Surrogate-model predictions

| crystal | method | remark | work of separation [J/m²] |
|---|---|---|---|
| K3OI(100) [Pm-3m] covered by LaS(100) [Fm-3m] | ML-estimated r2SCAN+rVV10 | this method failed a lab check: work of separation | 1.1 |
| BiNbO4(010) [Pnna] covered by SrAg5(0001) [P6/mmm] | ML-estimated r2SCAN+rVV10 | this method failed a lab check: work of separation | 1.4 |
| Pd2B(110) [Pnnm] covered by TiGa3(112) [I4/mmm] | ML-estimated r2SCAN+rVV10 | - | 2.5 |
| Sb2Te3(0001) [R-3m] covered by LuS(100) [Fm-3m] | ML-estimated r2SCAN+rVV10 | this method failed a lab check: work of separation | 0.9 |
| BaF2(111) [Fm-3m] covered by YPd3(111) [Pm-3m] | ML-estimated r2SCAN+rVV10 | this method failed a lab check: work of separation | 0.8 |
| P63/mmc TaS2(0001) on Pm-3m PrMg(110) | ML-estimated r2SCAN+rVV10 | - | 2.4 |
| HoMg(100) [Pm-3m] covered by Pt(111) [Fm-3m] | ML-estimated r2SCAN+rVV10 | - | 4.7 |
| Pmmn CuTe(001) on Pm-3m BaSnO3(110) | ML-estimated r2SCAN+rVV10 | this method failed a lab check: work of separation | 0.4 |
| BP(110) [F-43m] covered by PbSe(100) [Fm-3m] | ML-estimated r2SCAN+rVV10 | - | 0.5 |
| GeO2(100) [P42/mnm] covered by SrAgP(10-14) [P63/mmc] | ML-estimated r2SCAN+rVV10 | - | 0.9 |
| PdSe(100) [P42/mbc] covered by Bi2O2Te(112) [I4/mmm] | ML-estimated r2SCAN+rVV10 | - | 0.8 |
| V3B4(110) [Immm] covered by TaNi2(110) [I4/mmm] | ML-estimated r2SCAN+rVV10 | - | 5 |